amorphous Te22Ge13Se65 was studied in ML-r2SCAN+rVV10 (remark: a learned potential made the glass), where its Young's modulus equals 14.8 GPa.

Within ML-HSE06 + spin-orbit coupling, the junction between In0.625Al0.375As0.375P0.625 and AlAs on Zn0.625Cd0.375Se(001) (remark: this method failed a lab check) is found to have a CBM of AlAs relative to In0.625Al0.375As0.375P0.625 of -0.02 eV.

Within ML-RPBE, the (100) facet of PbBe2GeP4 [#82] is found to have a *COOH adsorption energy ΔE from RPBE of -0.88 eV.

Within ML-DFT (r2SCAN), amorphous 86Ta2O5–9Al2O3–5B2O3 (mol%) (remark: a learned potential made the glass) is found to have a dielectric constant κ (static) of 16.4.

Within an ML model of a dielectric-dependent hybrid + spin-orbit coupling, the junction between KxAg1−xNbO3 (x = 0.5) and BaTiO3 on SrTiO3(001) (remark: this method failed a lab check) is found to have a CBM of BaTiO3 relative to K0.5Ag0.5NbO3 of 0.47 eV.

BiAlO3/CaSnO3 on NaTaO3(001) was studied in an ML model of a dielectric-dependent hybrid + spin-orbit coupling (remark: this method failed a lab check), where its VBM of BiAlO3 relative to CaSnO3 equals 1.44 eV.

Within ML-hybrid DFT (HSE06), LuMgBO4 [#63] is found to have an estimated band gap of 5.68 eV.

Within ML-DFT (r2SCAN), the ErGa2/c-BN (001) interface is found to have an interfacial energy of 3.41 J m⁻².